Machine-learning estimates, not calculations

formula, method, remark, work of separation [J/m²]
TiC(100)/W₅Si₃(100) interface, ML-r2SCAN+rVV10, -, 2.2
Ta₂C(011̄1)/TiRu(110) interface, ML-r2SCAN+rVV10, -, 4.2
CoAl(110)/V₃Si(110) interface, ML-r2SCAN+rVV10, -, 4.6
YbPd(111)/Ho(0001) interface, ML-r2SCAN+rVV10, -, 2.9
R-3m NaRhO2(10-14) on C2/m MgV2O6(001), ML-r2SCAN+rVV10, -, 1.3
P63/mmc Zr(10-10) on Pnma HfSi(210), ML-r2SCAN+rVV10, -, 3.6
Ra(110)/MoSi₂(101) interface, ML-r2SCAN+rVV10, -, 1.8
rhombohedral Ga₂O₃(0001)/SrGeTeO₆(0001) interface, ML-r2SCAN+rVV10, -, 0.9
Ta₂N(0001)/WSi₂(001) interface, ML-r2SCAN+rVV10, -, 4.9
Pm-3m FeCo(110) on Fm-3m SrS(100), ML-r2SCAN+rVV10, this method failed a lab check: work of separation, 1
Ti₂AlC(0001)/PrCd(111) interface, ML-r2SCAN+rVV10, -, 2.7
P63/mmc Hf(0001) on I-4 Cu2ZnSnS4(100), ML-r2SCAN+rVV10, this method failed a lab check: work of separation, 3